In place of calculations or measurements, all entries below give a machine-learned model's estimate of what the named method would yield. Some random noise has been added.

Estimated pair binding strength (energy by which the neutral pair lies below its separate neutral constituents) for the nearest-neighbour configuration of Co on the Te sublattice and the Nb adatom in monolayer MoTe2 (ML-predicted HSE06): 1.25 eV.
Entry for a single Mn interstitial at the interface between PdGe (MnP type) and Si(111) (remark: an idealized interface): ML-predicted r2SCAN best-site segregation energy (interface minus semiconductor interior) = -2.0 eV.
The ML-predicted HSE06 prediction for the total neutral-cluster binding energy of a vacancy with one Ge and one Al on neighbouring lattice sites in silicon is 2.3 eV.
For the Pt(111)/LiNbO3(11-20) (lithium niobate structure) interface after the addition of C at an areal density of 12.2 nm^-2 (remark: not checked against measurements), we find the ML-predicted r2SCAN relaxed separation work (lower of the values for leaving the impurity on the film or on the substrate) to be about 0.8 J/m².
In the ML-predicted r2SCAN+rVV10 description of an interface holding Zr at a coverage of 0.56 ML between Rh(001) and Sc2O3(110) (bixbyite structure) (remark: this method failed a lab check: a work of adhesion's change between two substrates), the impurity-modified work of separation is 2.64 J/m2.
[ML-predicted r2SCAN+rVV10] The work of separation for the Re(0001)/La2SiO5(-101) (X1 oxyorthosilicate structure) junction incorporating B at a coverage of 0.82 ML (remark: this method failed a lab check: a work of adhesion's change between two substrates) is 1.0 J/m².
Density functional theory with ML-predicted r2SCAN puts the dopant segregation energy (positive if the dopant prefers the semiconductor interior to every interface site) for Sb substituting for Si at the buried interface of Pb-covered Si(001) (remark: an idealized interface) at -1.1 eV.
As for the Cr(110)/N-ended ε-TaN-type TaN(11-21) stack with an amount of B equivalent to 0.50 ML between the layers (remark: this method has passed no lab check, and failed one on pairs that react), the work of separation with ML-predicted r2SCAN+rVV10 comes out at 2.8 J/m2.
Next is an extra Zn atom between lattice sites at the interface between Zr2Si and Ge(111) (remark: an idealized interface), where ML-predicted r2SCAN puts the interfacial segregation energy (energy at the preferred interface site, taking the semiconductor interior as zero) at -3.2 eV.
